BaMgMo3O8 [No. 186] was studied in ML-r²SCAN+U, without spin-orbit coupling, over all directions, where its effective mass of electrons equals 11.6 m_0.

Zr2W5Fe6 [No. 123] was studied in ML-r²SCAN, where its bulk modulus B equals 192 GPa.

Within ML-r²SCAN, BaAuPd2 [No. 225] is found to have a shear modulus G of 19.5 GPa.

MgScCuSb4Se4S5 [No. 36] was studied in ML-HSE, where its heat of formation equals -0.70 eV atom⁻¹.

Selenium interstitial migration in MgZn11Se6S6 [No. 215] (path: the easiest) was studied in ML-r²SCAN+rVV10 on a learned potential's paths, where its activation energy for migration equals 0.41 eV.

Si at infinite dilution in body-centered tetragonal In was studied in ML-r²SCAN, where its enthalpy of dissolution of the solute from its elemental form equals 1.24 eV.

Within ML-r²SCAN, Li6Ba3Nb2O11 [No. 51] is found to have a shear modulus G of 52 GPa.

antifluorite Na2Te(111)/hexagonal BaNiO3(10-10) was studied in ML-r²SCAN+rVV10 with HSE06 band edges, where its hole barrier from Na2Te into BaNiO3 equals 1.95 eV.

the BaB3C2N (001) surface [No. 51] was studied in ML-RPBE, where its hydrogen adsorption energy calculated with the RPBE functional equals -0.03 eV.

Within ML-r²SCAN, Tl2Mo4N3 [No. 194] is found to have a predicted VBM–CBM gap of 0.00 eV.

the Mo(Zr) alloy at 600 K was studied in ML-r²SCAN, where its segregation free energy at grain boundaries (ΔF_seg) equals -0.62 eV.

Within ML-r²SCAN+rVV10, amorphous Hf32Sc27Al26La15 oxide (remark: a learned potential made the glass) is found to have a per-atom formation energy of -3.64 eV atom⁻¹.

CaBi2RuO6 [No. 5] was studied in ML-r²SCAN, where its low-frequency dielectric constant equals 27.0.

Within ML-r²SCAN, Y8Mg3MnAu5 [P-6m2] is found to have a bulk modulus B of 66 GPa.

Within ML-r²SCAN, the (11-1) surface of KAc(SO4)2 [P-1] is found to have a γ_surf of 0.37 J/m^2.

Within ML-r²SCAN+rVV10 with HSE06 band edges, monoclinic Al2O3(100)/tetragonal CdGeAs2(101) is found to have a hole barrier from Al2O3 into CdGeAs2 of -3.28 eV.